Estimates, from a fitted model

For each compound: ML-estimated static dielectric constant ε_s; ML-estimated compression modulus [GPa]; ML-estimated thermal conductivity k [W/(m K)]; ML-estimated energy of formation [eV/atom]
NaSr3Sb3O11: 17, 140, 2.0, -2.40
Ge₀.₉₆Pd₀.₀₄O₂: 11, 120, 23, -1.91
Na₃TaS₄: 10, 24, 1.1, -1.32
Fe₁.₉₂Pr₀.₀₈O₃ (R-3c): 23, 200, 8, -1.80
ZnBCl₅: 4.3, 11, 1.1, -1.28
AgEr₀.₉₉Y₀.₀₁Se₂: 15, 57, 0.8, -1.35
NiSrSe₂O₆: 8, 56, 2.2, -1.61
CaLaGaS4: 14, 51, 1.3, -1.90
RbVCl₄O₅: 6.5, 14, 1.1, -1.11
Ba₂Pr₀.₃Y₀.₇NbO₆ (C2/m): 45, 140, 2.0, -3.41
Sm₂TeS₂: 16, 57, 2.1, -2.15
MnNi3O9Ta2 (P-3m1): 17, 180, 3.1, -2.26
K₂WCl₆: 6.5, 17, 1.2, -1.63
CaNiMoAs₂O₈: 10, 59, 1.9, -1.90
LiMgVS₄: 10, 41, 1.6, -1.18
Y1.8Sc1.2In5O12: 13, 170, 5.2, -2.69
Ba2Mg0.92Zn0.08WO6 (Fm-3m): 19, 140, 3.7, -3.00
Te₃Ba₂O₈: 14, 35, 1.5, -1.94
MgP₂: 9, 51, 7.2, -0.53
Cs₃O₄P: 8, 32, 0.8, -2.45
Ba₂Mg₀.₉₇Zn₀.₀₃WO₆: 18, 140, 3.9, -3.02
Sn₀.₈₅In₀.₁₅S: 42, 35, 0.70, -0.50
Ba₂Cu(VO₄)₂: 11, 68, 2.1, -2.64
Na2CrS4: 9, 21, 1.5, -0.90
KNdNb2O7: 52, 90, 1.3, -3.08
SrClO4: 9, 46, 1.9, -1.37
La₂SnZnO₆: 22, 150, 3.2, -2.91
SiNi₆Ge₃O₁₄: 9, 190, 5.2, -1.80
CdBr: 13, 21, 1.1, -0.80
Sr₆In₇As₃P₈: 16, 53, 1.9, -0.82
Ca5Ta3NbO15: 33, 140, 1.5, -3.30
Ba₂La₀.₀₂₈₈NbInFe₀.₀₀₇₂O₆.₀₅₄: 31, 150, 3.4, -2.95